Task: estimate the ML-r²SCAN+rVV10 result for monoclinic Bi2HgSi2 [P2_1/m, No. 11].
Answer: estimated band gap 0.00 eV

Q: What does ML-r²SCAN+rVV10 give for trigonal BaBe2Ge2O7 [P3, No. 143]?
A: The average lattice thermal conductivity κL at 300 K without isotope scattering (Boltzmann transport equation, r2SCAN) is 5.7 W/mK.

Q: What does an ML model of the study of a defect (r²SCAN, against HSE06's band edges) give for H in an interstitial position (H_i) in orthorhombic Na2O3Si [Cmc2_1, No. 36] (remark: further charges may be stable)?
A: The E_f(defect) at EF = (EV + EC)/2 for the most favorable chemical potentials is 1.33 eV.

Q: What does ML-DFT-r2SCAN give for the S_Ga–Ga_S double antisite in tetragonal Ga3In6S2 [P4_2/m, No. 84] (charge: 0)?
A: The energy cost of swapping two nearby atoms is 1.27 eV.

Task: estimate the ML-r²SCAN+rVV10 result for the cubic Ar(100)/TiO2(100) [P4_2/mnm] interface (remark: this method failed a lab check).
Answer: interfacial work of separation 0.12 J m-2

Q: What does ML-DFT-HSE06 give for substitutional Sr on the Ga site (SrGa) in monoclinic BaGa2Ge2O8 [P2_1/c, No. 14] (remark: further charges may be stable)?
A: The (0/−) level relative to the valence band maximum is 1.50 eV.

Q: What does ML-r²SCAN+rVV10 give for monoclinic AgBi3P10Sn (20-1) [Pm, No. 6]?
A: The specific surface energy is 0.50 J m-2.

Q: What does ML-HSE06 with spin–orbit coupling give for AlxGa1−xSb (x = 0.3125)/AlAs on a (110) GaSb substrate (remark: this method failed a lab check)?
A: The valence band discontinuity ΔEv (positive if higher in Al0.3125Ga0.6875Sb) is 0.77 eV.

Q: What does ML-r²SCAN+rVV10 give for Ga(010) on a K-terminated KMgF3(001) substrate (remark: this method failed a lab check)?
A: The interfacial work of separation is 0.19 J m-2.

Q: What does ML-HSE06 with spin–orbit coupling give for AlxGa1−xAs (x = 0.5)/InxGa1−xAs (x = 0.25) on a (110) In0.125Al0.25Ga0.625As substrate (remark: this method failed a lab check)?
A: The valence band discontinuity ΔEv (positive if higher in Al0.5Ga0.5As) is -0.33 eV.

Q: What does ML-r²SCAN+rVV10 give for orthorhombic O5Y2Zr (210) [Pnma, No. 62]?
A: The E_vac − E_VBM is 6.34 eV.

Task: estimate the ML-DFT-HSE06 result for chalcopyrite AlGaP2.
Answer: high-frequency relative permittivity 8.1

Q: What does ML-HSE06 with spin–orbit coupling give for InxGa1−xAs (x = 0.8125)/ZnxCd1−xSe (x = 0.5) on a (001) InP substrate (remark: this method failed a lab check)?
A: The valence band discontinuity ΔEv (positive if higher in In0.8125Ga0.1875As) is 0.91 eV.

Q: What does ML-DFT-r2SCAN give for ThZn2 [P6/mmm]?
A: The bulk elastic modulus is 83 GPa.

Q: What does ML-r²SCAN+rVV10 with HSE06 band edges give for interstitial In in In7AlAs8 [F-43m] (in the growth that favours it most) (remark: further charges may be stable)?
A: The defect formation enthalpy with the Fermi energy at midgap is 1.88 eV.

Q: What does ML-DFT-r2SCAN give for Rb2Ga2AgBF10 [P1]?
A: The εs is 6.9.